These calculated values have been blurred a little, so none is exact.

Approximate DFT-r2SCAN puts the segregation energy at the deepest site for Al in hcp Co at 800 K at -0.22 eV.
As for Zn0.125Cd0.6875Mg0.1875S/ZnSe0.25Te0.75 grown on InP(001), the electron barrier from the first layer into the second with approximate HSE06 with spin–orbit coupling comes out at 0.79 eV.
Within approximate DFT-HSE06, the binding energy (positive if they attract) (between neutral defects) for the (B_Si + Pt_Si) complex in diamond cubic Si comes to 0.62 eV.
In the approximate DFT-r2SCAN description of P in place of Ge or Si at the interface of Si0.5Ge0.5 on Si(110) (0.6×10¹⁴ per cm²) (remark: the alloy is an ordered stand-in), the segregation energy (from the interior of Si0.5Ge0.5) is about 0.00 eV.
Method: approximate r2SCAN+rVV10; property: work of separation; structure: a PtSe2 (0001) (P-3m1)/PtIn2 (111) (Fm-3m) junction; value: 1.0 J/m².
Estimated partition energy (inside In0.25Ga0.75N less inside GaN) for O in place of N at the interface of In0.25Ga0.75N on GaN(0001) (2.85×10¹⁴ per cm²) (approximate DFT-r2SCAN): -0.6 eV.
Our approximate DFT-r2SCAN estimate of the vacancy formation energy for Cr migration by the vacancy mechanism in Ti (P63/mmc, hcp, on Ti's site, paired with a vacancy of Ti) is about 2.15 eV.
Using approximate DFT-HSE06, we find that the transition level below conduction band (+1/0) for In on Ga's site next to interstitial O in β-Ga2O3 (C2/m) is about 2.9 eV.
Turning to the (B_Si + O_N) complex in beta-Si3N4, the approximate DFT-HSE06 binding energy (positive if they attract) (Fermi level at the valence band's top) amounts to 1.02 eV.
Within the approximate DFT-r2SCAN approximation, the migration barrier (in all three dimensions) for the Zr–vacancy pair moving on the Ru sublattice in hcp Ru (P63/mmc, no. 194) takes the value 2.9 eV.
For the segregation energy per defect of a Σ5(310) grain boundary in Mo with S in hole 1 and S in hole 3, approximate HSE06 (Ansatz, on a learned potential's structure, mesh ang: 24) yields -2.53 eV.
Evaluating the hole barrier from the first layer into the second for In0.125Ga0.875P/Al0.6875Ga0.3125P grown on GaP(001) with approximate HSE06 with spin–orbit coupling gives 0.40 eV.
For the migration barrier (in all three dimensions) of C migration by the interstitial mechanism in BN (F-43m, zinc-blende, charge 0), approximate DFT-HSE06 yields about 1.59 eV.
Question: For the (Ga_In + Mo_In) complex in bixbyite In2O3 (Ia-3, no. 206), what is the lowest energy found relative to the nearest pair (charge +3, 5.13 Å apart) in approximate DFT-r2SCAN? Answer: 0.3 eV.
With the approximate DFT-r2SCAN functional, the migration barrier (in all three dimensions) for interstitial H diffusion in cuprite Cu2O (Pn-3m, no. 224, q=-1) (remark: The lowest form's or the saddle's largest moves, in the smaller cell and then in HSE06, add up to over 0.8 Å, so HSE06's value is less sure) works out to about 0.0 eV.
